{"compound": "orthorhombic CdZnAs2 (cadmium zinc arsenide)", "space_group": "Pca21, No. 29", "method": "ML-TASK", "estimated energy band gap [eV]": 0.87}
{"compound": "rhombohedral PbSn2Br6 (lead tin bromide)", "space_group": "R-3m, No. 166", "system": "(01-18) surface, from the bulk band edges", "method": "ML-HSE", "ionization potential [eV]": 6.48}
{"compound": "orthorhombic FeInO3 (iron indium oxide)", "space_group": "Cmcm, No. 63", "system": "O self-interstitial (O_{i}), optimal growth conditions for forming the defect", "method": "ML-r2SCAN with HSE06 band edges", "remark": "further charges may be stable", "energy of defect formation with the Fermi level at the gap centre [eV]": 2.79}
{"compound": "rhombohedral As7MgTe9Y", "space_group": "R3, No. 146", "system": "Mg-on-Y antisite defect (Mg_{Y})", "method": "ML-r2SCAN with HSE06 band edges", "remark": "further charges may be stable", "acceptor ionization energy (0/1-) [eV]": 0.05}
{"compound": "rock-salt KH (100) on orthorhombic CaZrO3 (010)", "method": "ML-r2SCAN+rVV10", "remark": "this method failed a lab check", "W_sep [J m⁻²]": 1.61}
{"compound": "ML BiOBr on a Ru (0001) electrode", "method": "ML-r2SCAN+rVV10 with HSE06 band edges", "remark": "this method failed a lab check", "n-type barrier height [eV]": -0.49}
{"compound": "orthorhombic Ag8SiTe6", "space_group": "Pmn21, No. 31", "system": "Te vacancy (V_{Te}), optimal growth conditions for forming the defect", "method": "ML-r2SCAN+rVV10 with HSE06 band edges", "remark": "further charges may be stable", "energy of defect formation with the Fermi level at the gap centre [eV]": 1.34}
{"compound": "ErZrCo3", "space_group": "P212121", "system": "(001) surface", "method": "ML-r²SCAN", "workfunction [eV]": 3.32}
{"compound": "amorphous As75Lu14Al11 oxide", "method": "ML-r²SCAN", "remark": "a learned potential made the glass", "ΔE_f [eV/atom]": -2.19}
{"compound": "hexagonal WSe2 (0001) on rhombohedral CaMgC2O6 (10-11)", "method": "ML-r2SCAN+rVV10 with HSE06 band edges", "band offset VBM(film) − VBM(substrate) [eV]": 2.84}
{"compound": "Sn", "space_group": "P63/mmc", "system": "dilute Ba solute", "method": "ML-r²SCAN", "E_sol relative to the pure solute element [eV]": -0.49}
{"compound": "SrLaAgTe3", "space_group": "Cmcm", "method": "ML-r2SCAN and r2SCAN+rVV10", "high-frequency dielectric constant": 7.78}
{"compound": "NaBa3AsO6", "space_group": "R-3c", "method": "ML-r²SCAN", "remark": "without LO-TO splitting", "highest phonon wavenumber at q = 0 (without LO–TO splitting) [cm^-1]": 604}
{"compound": "amorphous Sb76La24 oxide", "method": "an ML model of a learned potential", "density (d) [g/cm3]": 4.91}
{"compound": "orthorhombic CoNbS2 (cobalt niobium sulfide)", "space_group": "Pnma, No. 62", "system": "pair of Co_S and S_Co antisite defects, charge: 0", "method": "ML-r²SCAN", "close anti-site pair energy [eV]": 4.47}
{"compound": "cubic NiAl (110) on monoclinic Nb2Se (001)", "method": "ML-r2SCAN+rVV10", "remark": "this method failed a lab check", "W_sep [J m⁻²]": 1.51}
{"compound": "tetragonal intermetallic CaZrIr4Al3", "space_group": "P4/mmm, No. 123", "method": "ML-GGA-PBEsol", "modulus of elasticity in shear [GPa]": 82}
{"compound": "cubic germanium", "space_group": "Fd-3m, No. 227", "system": "interstitial H atom (H_{i})", "method": "ML-r2SCAN with HSE06 band edges", "remark": "further charges may be stable", "(1+/0) CTL above the VBM [eV]": 0.56}
{"compound": "orthorhombic perovskite SrRuO3 (101)/cubic BP (110)", "method": "ML-r2SCAN+rVV10 with HSE06 band edges", "remark": "this method failed a lab check", "n-type barrier height [eV]": 1.24}
{"compound": "Pd (001) on an orthorhombic perovskite-type CaZrO3 (001) substrate", "method": "ML-r2SCAN+rVV10", "remark": "this method failed a lab check", "W_sep [J m⁻²]": 1.42}
{"compound": "triclinic NiO8SrV2Zn", "space_group": "P1, No. 1", "method": "ML-r2SCAN+U", "remark": "without LO-TO splitting", "highest phonon wavenumber at q = 0 (without LO–TO splitting) [cm^-1]": 919}
{"compound": "Rh (111) on a ruthenium diboride-type OsB2 (110) substrate", "method": "ML-r2SCAN+rVV10", "remark": "this method failed a lab check", "W_sep [J m⁻²]": 4.60}
{"compound": "cubic Ti3NbSb4 (titanium niobium antimonide)", "space_group": "Pm-3m, No. 221", "system": "neutral Nb vacancy (V_{Nb}), Nb-rich regime", "method": "ML-r²SCAN", "energy of formation [eV]": 0.33}
{"compound": "In-doped Ru at 500 K", "method": "ML-r²SCAN", "Gibbs free energy of grain boundary segregation [eV]": -0.75}